Surrogate-model predictions for possibly hypothetical materials (not calculations):

Q: What does ML-r2SCAN+rVV10 give for Ag(111) on Ti-ended Ti5Si3(0001) (Mn5Si3 structure) (remark: this method failed a lab check)?
A: The work of separation is 2.32 J/m^2.

Q: What does ML-r2SCAN+rVV10 give for W(110)/A-type sesquioxide-structured La2O3(0001) (remark: this method failed a lab check)?
A: The work of separation is 1.62 J/m^2.

Q: What does ML-r2SCAN+rVV10 give for Pd(111)/M′-fergusonite-structured YTaO4(010) (remark: this method failed a lab check)?
A: The work of separation is 0.83 J/m^2.

Q: What does ML-r2SCAN+rVV10 give for Ag(111) on WC-ended W2C(110) (ζ-Fe2N structure) (remark: this method failed a lab check)?
A: The work of separation is 2.45 J/m^2.